Estimates for ideal, clean interfaces

[estimated r2SCAN+rVV10] trigonal Ta2C(0001)/cubic HfRu(110): interfacial work of separation = 4.85 J/m^2
[estimated r2SCAN+rVV10] Pm-3m ThRh3(111) on P63/mmc Pt2B(0001): interfacial work of separation = 3.95 J/m^2
[estimated r2SCAN+rVV10] tetragonal Mo3B2(201)/3R-CuCrO2(1-102) (remark: this method failed a lab check: work of separation): interfacial work of separation = 1.87 J/m^2
[estimated r2SCAN+rVV10] orthorhombic Y3Ge5(011)/C11b TaNi2(001): interfacial work of separation = 3.4 J/m^2
[estimated r2SCAN+rVV10] orthorhombic Ag3Sn(100)/α-Ti2Se(010): interfacial work of separation = 1.99 J/m^2
[estimated r2SCAN+rVV10] Pm-3m YAg(111) on Fm-3m GeTe(111) (remark: this method failed a lab check: work of separation): interfacial work of separation = 2.36 J/m^2
[estimated r2SCAN+rVV10] Cmcm HfTe5(010) on I4/mcm Ni2B(101): interfacial work of separation = 1.09 J/m^2
[estimated r2SCAN+rVV10] P6/mmm ThIr5(0001) on Pnnm CrB4(001): interfacial work of separation = 5.47 J/m^2
[estimated r2SCAN+rVV10] tetragonal NbTe4(110)/hexagonal Ru(0001): interfacial work of separation = 1.96 J/m^2
[estimated r2SCAN+rVV10] tetragonal MnIr(112)/anosovite-type Ta3N5(001) (remark: this method failed a lab check: work of separation): interfacial work of separation = 2.81 J/m^2
[estimated r2SCAN+rVV10] cubic LuMg(110)/cubic Sc3InN(110): interfacial work of separation = 1.9 J/m^2
[estimated r2SCAN+rVV10] body-centered cubic Nb(100)/orthorhombic Zr2Se(100): interfacial work of separation = 2.66 J/m^2
[estimated r2SCAN+rVV10] hexagonal BaAg5(0001)/orthorhombic BiNbO4(100) (remark: this method failed a lab check: work of separation): interfacial work of separation = 1.29 J/m^2
[estimated r2SCAN+rVV10] hexagonal MoN(11-20)/orthorhombic LaRh(001): interfacial work of separation = 2.79 J/m^2
[estimated r2SCAN+rVV10] CuZn(110) on TaSi2(10−11) (C40 structure) (remark: this method has passed no lab check, and failed one on pairs that react): interfacial work of separation = 2.8 J/m^2
[estimated r2SCAN+rVV10] tetragonal Cr5B3(112)/orthorhombic WP2(010): interfacial work of separation = 3.66 J/m^2
[estimated r2SCAN+rVV10] P63/mmc Ta2AlC(0001) on P4/mbm Hf3Ge2(100): interfacial work of separation = 4.01 J/m^2
[estimated r2SCAN+rVV10] Cmcm ZrGe2(010) on Pnnm In4Se3(010) (remark: this method failed a lab check: work of separation): interfacial work of separation = 0.75 J/m^2
[estimated r2SCAN+rVV10] hexagonal Ru(0001)/orthorhombic Sr3Sn2O7(100) (remark: this method failed a lab check: work of separation): interfacial work of separation = 1.01 J/m^2
[estimated r2SCAN+rVV10] P63/mmc C(0001) on F-43m BN(100) (remark: this method failed a lab check: work of separation): interfacial work of separation = 0.44 J/m^2
[estimated r2SCAN+rVV10] orthorhombic Sr3As4(110)/orthorhombic KAuO2(010): interfacial work of separation = 0.52 J/m^2
[estimated r2SCAN+rVV10] orthorhombic TiSi(210)/HfO2(001) [Pbca] (remark: this method failed a lab check: work of separation): interfacial work of separation = 2.15 J/m^2
[estimated r2SCAN+rVV10] hexagonal MoTe2(0001)/cubic SnF3(111): interfacial work of separation = 0.16 J/m^2
[estimated r2SCAN+rVV10] tetragonal TaO2(100)/orthorhombic Li2PdO2(011) (remark: this method failed a lab check: work of separation): interfacial work of separation = 2.49 J/m^2